Machine-learning estimates, not calculations

## SiC (P63mc), mobile interstitial Cr [+3], 4H
surrogate r2SCAN results
rate-limiting migration barrier: 2.87 eV

## β-Ga2O3, nearest-neighbor pair of a lithium interstitial and tellurium on the oxygen site
ML-predicted HSE06 results
remark: shallow levels aren't counted
+5/+3 charge-state transition energy above the VBM: 0.61 eV

## diamond cubic Si (Fd-3m), N on Si's site next to interstitial Cu
ML-predicted HSE06 results
binding energy for N_Si(-1) + Cu_i(+1) → N_Si–Cu_i(0): 1.51 eV

## wurtzite AlN, Cl substituting for N with Si substituting for Al as its nearest neighbour
ML-HSE06 results
energy gain upon Cl_N(+2) + Si_Al(+1) → Cl_N–Si_Al(+3): -1.43 eV

## polar orthorhombic HfO2, interstitial Pd in charge state 0
ML-estimated r2SCAN results
rate-limiting migration barrier: 1.16 eV

## cuprite (Cu2O), substitutional Sn on the Cu sublattice paired with an Y_Cu substitution
surrogate HSE06 results
binding energy at E_F = mid-gap: -0.15 eV

## ZnO (P63mc), Sn migration by the interstitial mechanism, wurtzite, charge 0
ML-predicted HSE06 results
diffusion barrier: 0.94 eV

## β-Si3N4 (P63/m), Ag on Si's site next to C on Si's site
surrogate HSE06 results
complex binding energy, Ag_Si(-1) + C_Si(0) → Ag_Si–C_Si(-1): 1.29 eV

## HfSiO4 (I41/amd), Hf on O's site next to Zn on Si's site
estimated HSE06 results
binding energy of the complex formed via Hf_O(+1) + Zn_Si(-2) → Hf_O–Zn_Si(-1): 2.17 eV

## rock-salt MgO, Be atom occupying a Mg site paired with Te replacing an O atom
ML-HSE06 results
binding energy of the pair in charge state -1: 1.39 eV

## monoclinic ZrO2, N_O-Zn_Zr complex
surrogate HSE06 results
fixed-charge binding energy for N_O(+2) + Zn_Zr(-2) → N_O–Zn_Zr(0): 1.81 eV

## hexagonal GeO2, complex of magnesium on the germanium site and a Sb_Ge substitution
ML-HSE06 results
remark: shallow levels aren't counted
thermodynamic charge transition level (+1/0) from the valence band: 1.93 eV

## α-Al2O3, N_O-Sn_Al complex
surrogate HSE06 results
remark: shallow levels aren't counted
+4/+2 level below the conduction band minimum: 7.59 eV

## diamond, fluorine replacing a carbon atom paired with an extra, interstitial sodium atom
ML-predicted HSE06 results
remark: shallow levels aren't counted
transition level above valence band (0/-1): 3.18 eV

## HfZrO4 (Pc), 1NN complex of the Fe interstitial with the In_Zr substitutional defect, an ordered alloy
ML-HSE06 results
remark: shallow levels aren't counted
0/-1 ionization level above the VBM: 3.84 eV

## Y2O3, vacancy-mediated Ga_O (V_O partner) carrying total charge +1, bixbyite
surrogate r2SCAN results
rate-limiting migration barrier: 2.41 eV